Surrogate-model predictions

tetragonal Sn(110)/orthorhombic YSi(001) | surrogate r²SCAN+rVV10 | interface separation energy: 1.65 J m⁻²
Co(0001) on Ta-ended TaN(10−12) (tungsten carbide structure) | surrogate r²SCAN+rVV10 (remark: this method has passed no lab check, and failed one on pairs that react) | work of interfacial separation per unit area: 4.28 J m⁻²
tetragonal Ba2HfS4(001)/cubic K2PtCl6(111) | surrogate r²SCAN+rVV10 | interface separation energy: 0.38 J m⁻²
tetragonal ZnF2(101)/rhombohedral MgCN2(11-20) | surrogate r²SCAN+rVV10 | interface separation energy: 0.98 J m⁻²
rhombohedral PdCoO2(01-15)/SiO2(001) [I-42d] | surrogate r²SCAN+rVV10 (remark: this method failed a lab check: work of separation) | interface separation energy: 1.9 J m⁻²
orthorhombic CrB(021)/hexagonal TaB2(10-11) | surrogate r²SCAN+rVV10 | interface separation energy: 5.24 J m⁻²
cubic RuAl(110)/tetragonal NbTe4(111) | surrogate r²SCAN+rVV10 | interface separation energy: 2.03 J m⁻²
hexagonal SrAgP(0001)/rhombohedral MgTiO3(0001) | surrogate r²SCAN+rVV10 | interface separation energy: 1.52 J m⁻²
rutile-type IrO2(110)/rhombohedral BaGeF6(11-20) | surrogate r²SCAN+rVV10 (remark: this method failed a lab check: work of separation) | interface separation energy: 1.15 J m⁻²
face-centered cubic Rh(110)/tetragonal TaRu(111) | surrogate r²SCAN+rVV10 | interface separation energy: 6.44 J m⁻²
P42/n Zr3Ge(100) on P4mm BaTiO3(100) | surrogate r²SCAN+rVV10 (remark: this method failed a lab check: work of separation) | interface separation energy: 2.98 J m⁻²
Pm-3m Fe4N(100) on P63/mmc AlTi4N3(0001) | surrogate r²SCAN+rVV10 | interface separation energy: 5.07 J m⁻²
cubic NbN(100)/tetragonal Ba2CaWO6(110) | surrogate r²SCAN+rVV10 (remark: this method failed a lab check: work of separation) | interface separation energy: 2.15 J m⁻²
rhombohedral MgTiO3(10-14)/cubic CuI(110) | surrogate r²SCAN+rVV10 | interface separation energy: 0.41 J m⁻²
I4/mmm In(101) on P3121 AlPO4(0001) | surrogate r²SCAN+rVV10 (remark: this method failed a lab check: work of separation) | interface separation energy: 0.95 J m⁻²
NaCl-type HoAs(100)/monoclinic CuAl(001) | surrogate r²SCAN+rVV10 | interface separation energy: 1.79 J m⁻²
Pnma Cr3C(011) on R-3c Ga2O3(01-12) | surrogate r²SCAN+rVV10 (remark: this method failed a lab check: work of separation) | interface separation energy: 3.1 J m⁻²
NaCl-type TbAs(100)/hexagonal AlB2(10-11) | surrogate r²SCAN+rVV10 | interface separation energy: 1.39 J m⁻²
cuprite Cu2O(111)/cubic SrSe(100) | surrogate r²SCAN+rVV10 | interface separation energy: 1.11 J m⁻²
Ba(110) on MoN(10−11) (δ-MoN structure) | surrogate r²SCAN+rVV10 (remark: this method has passed no lab check, and failed one on pairs that react) | work of interfacial separation per unit area: 1.96 J m⁻²
orthorhombic AuSn4(010)/face-centered cubic Au(100) | surrogate r²SCAN+rVV10 | interface separation energy: 1.63 J m⁻²
F-43m CuBr(110) on Pm-3m RbGeI3(110) | surrogate r²SCAN+rVV10 | interface separation energy: 0.23 J m⁻²
cubic Ir(100)/monoclinic MoO2(100) | surrogate r²SCAN+rVV10 | interface separation energy: 2.24 J m⁻²
Tl(0001)/BiOCl(001) interface | surrogate r²SCAN+rVV10 (remark: this method failed a lab check: a work of adhesion's change between two substrates) | work of interfacial separation per unit area: 0.42 J m⁻²
tetragonal YB4(001)/cubic Nb3Al2C(100) | surrogate r²SCAN+rVV10 | interface separation energy: 4.11 J m⁻²
hexagonal TaSi2(10-10)/cubic Sc3InN(100) | surrogate r²SCAN+rVV10 | interface separation energy: 2.86 J m⁻²
Pb(111) on Mo2N(100) (anti-anatase structure) | surrogate r²SCAN+rVV10 (remark: this method has passed no lab check, and failed one on pairs that react) | work of interfacial separation per unit area: 1.73 J m⁻²
cubic BaMoO3(110)/cubic MgAu(110) | surrogate r²SCAN+rVV10 | interface separation energy: 1.48 J m⁻²
C2/c Cu6Sn5(110) on Fm-3m TiC(100) | surrogate r²SCAN+rVV10 | interface separation energy: 1.99 J m⁻²
antifluorite Rh2P(111)/B1 LiF(100) | surrogate r²SCAN+rVV10 (remark: this method failed a lab check: work of separation) | interface separation energy: 0.36 J m⁻²
Ca(111)/Si2N2O(110) interface | surrogate r²SCAN+rVV10 (remark: this method failed its lab check) | work of interfacial separation per unit area: 2.44 J m⁻²
cubic LaS(100)/cubic ZnTe(110) | surrogate r²SCAN+rVV10 (remark: this method failed a lab check: work of separation) | interface separation energy: 0.83 J m⁻²